compound; symmetry; system; method; remark; result
Co2Ni5; R-3m; (11-20)-oriented surface; ML-r²SCAN; -; surface formation energy 2.4 J/m²
K2AsP3O11; Cmcm; -; ML-r2SCAN+rVV10; -; isotopically pure average lattice thermal conductivity at room temperature (r2SCAN, BTE) 1.1 W/m·K
CdS0.375Se0.625/InP0.6875Sb0.3125 heterostructure, (001) orientation, at the in-plane lattice constant of InAs0.6875Sb0.3125; -; -; ML-HSE06 with spin–orbit coupling; this method failed a lab check; barrier height for holes going from CdS0.375Se0.625 to InP0.6875Sb0.3125 -1.0 eV
Ni5Ba; P6/mmm; -; ML-r²SCAN; -; direction-averaged coefficient of linear thermal expansion (CLTE) at room temperature 13 10⁻⁶/K
CaF2(111) [Fm-3m] grown on Ag2BaSnSe4(001) [I222]; -; -; ML-r2SCAN+rVV10 with HSE06 band edges; -; barrier height for holes going from CaF2 to Ag2BaSnSe4 -5.2 eV
SiC; P3m1; N on C's site, in the growth that favours it most; ML-r2SCAN with HSE06 band edges; further charges may be stable; formation energy with the Fermi level at midgap 0.0 eV
Pb(111) on WO3(010) (monoclinic tungsten trioxide structure); -; -; ML-r2SCAN+rVV10 with HSE06 band edges; -; n-SBH 0.1 eV
SmRbSb4O12; P-1; at 300 K; ML-r²SCAN; -; lattice contribution to thermal conductivity in the isotopically pure limit 3.1 W/m·K
Mg2LaSi3O9F; P2_1/m; at 300 K; ML-r²SCAN; -; lattice contribution to thermal conductivity in the isotopically pure limit 3.2 W/m·K
a-Al2O3–CaO–SiO2 (28.2 mol% Al2O3, 55.1 mol% CaO, 16.7 mol% SiO2); -; -; ML-r2SCAN+rVV10; a learned potential made the glass; density ρ 2.9 g/cc
Sc4Gd2SiGe2O15; R3m; (10-14)-oriented surface, from the bulk band edges; ML-r²SCAN; -; E_vac − E_VBM 6.7 eV
monoclinic WZnO4; -; F at the O position, in the growth that favours it most; ML-r2SCAN with HSE06 band edges; further charges may be stable; formation energy with the Fermi level at midgap -0.7 eV
Sn3GeS4; Pm-3m; -; ML-r2SCAN+rVV10; -; shear modulus 36 GPa
amorphous In72Hf13Na12Ge3 oxide; -; -; ML-r²SCAN; a learned potential made the glass; static k value 16
AuAg6NiGa2Mg11; Cm; -; ML-r²SCAN; -; plasma frequency 5.7 eV
MnTh3N2; P-3m1; (01-12)-oriented surface; ML-RPBE; -; RPBE adsorption energy of CO -1.9 eV
Y2Pd3Mg; P-3m1; (11-20)-oriented surface; an ML model of the study of adsorption in HSE06 (starting from r2SCAN's structures); -; energy of hydrogen adsorption with the Heyd–Scuseria–Ernzerhof (HSE06) functional -0.6 eV
ZnLa2Sb4; P-4m2; -; ML-r2SCAN+rVV10; -; formation energy from the elements -0.9 eV per atom
AlSb; P63mc; -; ML-r2SCAN+rVV10; -; shear modulus 31 GPa
a-Si0.74Sr0.26O0.54N0.8; -; -; ML-r²SCAN; a learned potential made the glass; static k value 10
amorphous Ti46Sn19Se35; -; -; ML-r2SCAN+rVV10; a learned potential made the glass; formation energy relative to the pure elements -0.7 eV per atom
Dy2GeI2; R-3m; -; ML-HSE06+D3; 4f levels left out; predicted Eg 0.5 eV
NbRhGe; F-43m; -; ML-r²SCAN; without LO-TO splitting; highest optical phonon frequency at Γ 234 1/cm
a-Se43Si32Te18Ge7; -; -; ML-HSE; a learned potential made the glass; predicted Eg excluding tail states 2.3 eV